Estimates only: a machine-learned model predicted what each named method would give, and no value below is a calculation or measurement. Some random noise has been added.

Entry for a Se vacancy next to Ge at the Zn position (V_Se–Ge_Zn) in cubic zinc(II) selenide: estimated HSE06 pair binding energy (energy released on pairing) for neutral pair from neutral constituents = 2.41 eV.
What does estimated HSE06 give for the binding energy (positive if they attract) (between neutral defects) of Ga on Si's site next to Y on Si's site in diamond cubic Si (Fd-3m)? about 0.9 eV.
Going by estimated r2SCAN, the segregation energy (energy change on moving the dopant from inside the semiconductor to its most stable interface site) for the amorphous Y$_{0.6}$B$_{0.4}$O$_{1.5}$/Si(001) interface with a single B interstitial (remark: an idealized interface; a learned potential made the glass) should be about -1.3 eV.
This section concerns a defect pair of interstitial chromium and a strontium-for-germanium substitution in zinc-blende Si₀.₅Ge₀.₅ (ordered arrangement of the alloy atoms), whose binding energy (positive if they attract) (between neutral defects) in estimated HSE06 is 2.3 eV.
Q: What is the estimated r2SCAN interface segregation energy (lowest-energy interface site minus semiconductor bulk site) for an interstitial N atom at the plane of contact between amorphous Al$_2$Si$_2$O$_7$ and Ge(001) (remark: an idealized interface; a learned potential made the glass)? A: -0.4 eV.
Note on Au(001)/Si-terminated CoSi(111) (FeSi type) with 11.3 atoms of Cl per square nanometre between film and substrate (remark: not checked against measurements): work of separation (relaxed, with the impurity staying on whichever surface gives the lower energy) with estimated r2SCAN is about 0.59 J/m2.
With estimated HSE06, the association energy (isolated defects minus complex) for neutral defects for the (Mn_Ge–Au_i) defect complex in zinc-blende Si0.5Ge0.5 (atomically ordered alloy) is about 1.8 eV.
The estimated HSE06 data give the binding energy for neutral defects (positive means attraction) for Co on Mg's site next to interstitial C in MgO (Fm-3m) as 5.10 eV.
The estimated r2SCAN+rVV10 work of separation for Sb(0001) on NiGe(011) (MnP type) with 0.56 ML of F trapped beneath the film (remark: this method has passed no lab check, and failed one on pairs that react) is 0.6 J/m2.
In estimated HSE06, the association energy (neutral pair from neutral constituents, positive if bound) associated with the $\mathrm{La_{Si}}$-$\mathrm{Hf_{i}}$ associate in diamond cubic Si (Fd$\bar{3}$m, No. 227) is 2.7 eV.
In this work, the Eb (neutral defects, energy cost of separating the pair) for the As-Co pair (As_O–Co_i) in C-type Y2O3 at the estimated HSE06 level is 3.97 eV.
For the Zr$_2$Si/Si(111) interface with Al at an interstitial site (remark: an idealized interface), the interfacial segregation energy (energy at the preferred interface site, taking the semiconductor interior as zero) expected from estimated r2SCAN is -2.2 eV.
In this work, the E$_b$ (neutral pair from neutral constituents, positive = bound) for the Ta–Cl complex (Ta$_{\mathrm{i}}$–Cl$_{\mathrm{Si}}$) in Si-I at the estimated HSE06 level is 2.1 eV.
Estimated HSE06 attachment energy (one extra neutral interstitial joining a neutral cluster, positive if bound) for interstitial Ta held at a complex of one vacancy and three As on adjoining lattice sites in diamond-cubic Ge (Fd-3m): about 2.2 eV.
